Surrogate-model predictions

- LaGa$_{2}$(0001) [P6/mmm] with a Fe(110) [Im$\bar{3}$m] overlayer: surrogate r2SCAN+rVV10 work of separation per unit area 3.15 J m-2
- SrPd$_{2}$(111) [Fd$\bar{3}$m] with a Ta(110) [Im$\bar{3}$m] overlayer: surrogate r2SCAN+rVV10 work of separation per unit area 2.62 J m-2
- YOF(0001) [R$\bar{3}$m] with a CuPN$_{2}$(110) [I$\bar{4}$2d] overlayer: surrogate r2SCAN+rVV10 work of separation per unit area 0.56 J m-2
- SnS(100) [Pnma] with an Al(110) [Fm$\bar{3}$m] overlayer: surrogate r2SCAN+rVV10 (remark: this method failed a lab check: work of separation) work of separation per unit area 0.67 J m-2
- CuBS$_{2}$(101) [I$\bar{4}$2d] with a HfO$_{2}$(110) [Fm$\bar{3}$m] overlayer: surrogate r2SCAN+rVV10 work of separation per unit area 0.96 J m-2
- Pmmn Cu3Sn(100) on Cmcm BaPd(010): surrogate r2SCAN+rVV10 work of separation per unit area 1.4 J m-2
- Nb$_{3}$Te$_{4}$(10$\bar{1}$0) [P6$_{3}$/m] with a Ta$_{3}$Al$_{2}$C(100) [P4$_{1}$32] overlayer: surrogate r2SCAN+rVV10 work of separation per unit area 2.21 J m-2
- I4/m Zr5Te4(110) on Pm-3m HfIr3(100): surrogate r2SCAN+rVV10 work of separation per unit area 2.84 J m-2
- CuSe$_{2}$(010) [Pnnm] with a V$_{2}$AlC(0001) [P6$_{3}$/mmc] overlayer: surrogate r2SCAN+rVV10 work of separation per unit area 3.22 J m-2
- BeS(110) [F$\bar{4}$3m] with an AlAsO$_{4}$(10$\bar{1}$2) [P3$_{1}$21] overlayer: surrogate r2SCAN+rVV10 work of separation per unit area 1.56 J m-2
- Zn$_{2}$SnO$_{4}$(010) [Imma] [spinel (110)] with an Ag$_{2}$SeO$_{4}$(011) [Fddd] overlayer: surrogate r2SCAN+rVV10 work of separation per unit area 1.25 J m-2
- P63/mmc La(0001) on Pm-3m Ni3Si(110): surrogate r2SCAN+rVV10 work of separation per unit area 3.69 J m-2